Approximate values from a learned model

Mg-Co metallic glass (17 at.% Co, balance Mg, density 2.442 g/cm³); ML-r2SCAN+rVV10 (remark: a learned potential made the glass); formation energy 0.24 eV/atom
HgCd₂Te₂S (space group Cmc2₁), (010) slab; ML-r2SCAN+rVV10; IP 5.60 eV
SrAcMgAsO6 (space group Pna21), As migration by the interstitial mechanism, charge: 2, path: the easiest; ML-HSE06 on a learned potential's paths; migration barrier 0.73 eV
a-S-Ge-Se-Si-Sb (20 at.% Ge, 13 at.% Se, 4 at.% Si and 4 at.% Sb, balance S); ML-r2SCAN+D3 (remark: a learned potential made the glass); predicted band gap Eg excluding band-tail states 2.25 eV